Surrogate-model predictions for known or invented materials (not first-principles results).

Crystal  Symmetry  Theory  Result
K4Ba3As4  Immm  ML-r²SCAN+rVV10  energy spacing of the two uppermost valence bands 0.10 eV
FeHg$_{11}$Mg  P2$_{1}$, No. 4  ML-r²SCAN  root mean square (RMS) electron velocity on the Fermi surface 6.1 ×10⁵ m/s